Formula & Space group & System & Method & Remark & Result \\
\hline
Na$_3$TaO$_4$ & I$\bar{4}$3m, No. 217 & 300 K & ML-DFT (r2SCAN) & - & isotopically pure lattice thermal conductivity 3.4 W/(m K) \\
Sn$_2$Ge$_2$O$_7$ & P$\bar{1}$, No. 2 & - & ML-DFT (r2SCAN) & - & estimated band gap 2.42 eV \\
Y$_3$Ho$_3$Sc$_2$O$_{12}$ & Cmc2$_1$, No. 36 & - & ML-r2SCAN, quasi-harmonic to first order & - & mean linear thermal expansion at 300 K by r2SCAN 8.3 10⁻⁶/K \\
Ba$_3$Y$_2$WO$_9$ (10$\bar{1}$2) & P$\bar{3}$m1, No. 164 & - & ML-DFT (r2SCAN) & - & ionization potential 4.99 eV \\
LaPd2VO6 & P-3m1 & - & ML-DFT (r2SCAN) & - & formation energy -1.96 eV/atom \\
Ra$_3$NiO$_4$ & Cc, No. 9 & - & ML-r2SCAN+U & - & mean linear thermal expansion at 300 K 15.7 ppm/K \\
crystalline IrNi on amorphous HfO2 & - & - & ML-DFT (r2SCAN) & a learned potential made the glass; this method failed a lab check & effective work function 4.89 eV \\
TiRhIn$_5$ & P4/mmm, No. 123 & - & ML-DFT (r2SCAN) & - & shear modulus 34.4 GPa \\
Zr$_2$Mn (107) & I4/mmm, No. 139 & - & ML-r2SCAN+rVV10 & - & surface energy 1.87 J/m2 \\
HfTiMnAl$_3$ (100) & F$\bar{4}$3m, No. 216 & - & ML-DFT (r2SCAN) & - & surface energy 1.89 J/m2 \\
RbUO$_3$F (100) & P2$_1$/m, No. 11 & from the bulk band edges & ML-hybrid DFT (HSE06) & - & ionization potential 6.06 eV \\
R3m MoS2(0001) on Pnma Ca2SiO4(100) & - & - & ML-r2SCAN+rVV10 with HSE06 band edges & - & valence offset (film less substrate) 0.27 eV \\